| crystal | symmetry | system | method | median lifetime (heat carriers) [ps] |
|---|---|---|---|---|
| YMgInS4 | Imma | at 300 K | ML-DFT-r2SCAN | 40.4 |
| rhombohedral Sc3VO6 | R-3, rhombohedral | at 300 kelvin | ML-r²SCAN+U | 7.5 |
| orthorhombic CdBeTe2 | Pna2_1, orthorhombic | at 300 kelvin | ML-r²SCAN+rVV10 | 89 |
| triclinic Ba6Hf3Zr3Mn7O32 | P1, triclinic | at 300 kelvin | ML-r²SCAN+U | 15.5 |
| Zr6Zn6HgW3O28 | P4/mmm | at 300 K | ML-r²SCAN+rVV10 | 4.8 |
| tetragonal PdCrTaO6 | P4_2nm, tetragonal | at 300 kelvin | ML-r²SCAN+U | 22.3 |
| tetragonal C29H32N4O4 | I-4, tetragonal | at 300 kelvin | ML-DFT-r2SCAN | 5.8 |
| EuMnSbO6 | P312 | at 300 K | ML-r²SCAN+U | 12.5 |
| trigonal YSnTaO6 | P-31c, trigonal | at 300 kelvin | ML-DFT-r2SCAN | 16.6 |
| rhombohedral AlSiTe | R-3m, rhombohedral | at 300 kelvin | ML-r²SCAN+rVV10 | 48 |
| hexagonal Ba3BiCl3F6 | P6_3/m, hexagonal | at 300 kelvin | ML-DFT-r2SCAN | 7.8 |
| triclinic MnW7(P2O7)8 | P-1, triclinic | at 300 kelvin | ML-r²SCAN+U | 6.0 |
| MnHfMoO6 | P42nm | at 300 K | ML-r²SCAN+U | 5.5 |
| Rb2ZrAs2Se6 | P-3 | at 300 K | ML-r²SCAN+rVV10 | 5.5 |
| orthorhombic CaAgSF | Pccm, orthorhombic | at 300 kelvin | ML-DFT-r2SCAN | 1.22 |
| rhombohedral La6MoO12 | R-3, rhombohedral | at 300 kelvin | ML-DFT-r2SCAN | 11.0 |